# Neural-network predictions for possibly hypothetical materials

Calculations on a (110)-oriented surface of MgV<sub>2</sub>O<sub>6</sub> (magnesium metavanadate) [Pbcn, No. 60] with ML-r2SCAN+U yield a γ<sub>surf</sub> of 0.83 J m-2.
With ML-r2SCAN+rVV10 with HSE06 band edges, we obtain for Ba<sub>4</sub>As<sub>2</sub>O (001) [I4/mmm] on SnO<sub>2</sub> (100) [P4<sub>2</sub>/mnm] a valence band step from SnO<sub>2</sub> to Ba<sub>4</sub>As<sub>2</sub>O of 3.34 eV.
With ML-r2SCAN+rVV10, we obtain for a (20-1)-oriented surface of Ti<sub>5</sub>B<sub>2</sub> [C2/c, No. 15] an E<sub>vac</sub> − E<sub>F</sub> of 3.91 eV.
Calculations on C<sub>N</sub> in BaSi<sub>2</sub>O<sub>2</sub>N<sub>2</sub> [Pbcn, No. 60] with ML-HSE06 (remark: further charges may be stable) yield a (1+/0) thermodynamic transition level above the valence band edge of 0.64 eV.
Calculations on Fe12Os3Ru2Rh [P21/c] with ML-r2SCAN+rVV10 yield a predicted band-gap energy of 0.00 eV.
Calculations on AlSc<sub>3</sub>B<sub>5</sub> [P-62m, No. 189] with ML-r2SCAN, quasi-harmonic to first order yield a r²SCAN orientation-averaged coefficient of linear thermal expansion at room temperature of 7.5 10⁻⁶/K.
With ML-r²SCAN, we obtain for Ti2VSn [C2/c] an average linear thermal expansivity at room temperature of 9.9 10⁻⁶/K.
Calculations on the (010) surface of TiPdCu2Zn [P21/m] with ML-r²SCAN yield an E<sub>vac</sub> − E<sub>F</sub> of 4.58 eV.
With ML-r2SCAN+rVV10, we obtain for 1L Bi<sub>2</sub>Se<sub>3</sub> supported on TaS<sub>2</sub> a work of separation without relaxation of 0.27 J m-2.
Calculations on HfAl<sub>2</sub>Sr<sub>3</sub>O<sub>8</sub> [P-3m1, No. 164] with ML-r²SCAN yield an effective mass of holes of 4.1 m_0.
Calculations on V<sub>Sn</sub><sup>0</sup> in SnZn<sub>3</sub>Y<sub>4</sub> [R-3m, No. 166] (Sn-rich regime) with ML-r²SCAN yield a formation energy E<sub>f</sub> of 2.69 eV.
With ML-r2SCAN+rVV10, we obtain for Ba<sub>3</sub>Nb<sub>2</sub>O<sub>8</sub> (0001) [R-3m] deposited on B<sub>6</sub>As (0001) [R-3m] (remark: this method failed a lab check) an ideal work of separation (W<sub>sep</sub>) of 0.74 J m-2.
With ML-r²SCAN, we obtain for Sn<sub>4</sub>O<sub>2</sub>IClF<sub>2</sub> [Pmna, No. 53] a ΔH<sub>f</sub> of -1.54 eV per atom.
With ML-r²SCAN, we obtain for Ni<sub>4</sub>Mg<sub>8</sub>La<sub>2</sub>Ca<sub>9</sub>Sr<sub>4</sub> [I4/mmm, No. 139] a predicted band-gap energy of 0.00 eV.
With ML-r²SCAN, we obtain for AuLiSe<sub>4</sub> [P2/c, No. 13] a shear elastic modulus of 17.5 GPa.
Calculations on amorphous As15Ge9Se76 with an ML model of a learned potential yield a specific mass of 4.09 g/cc.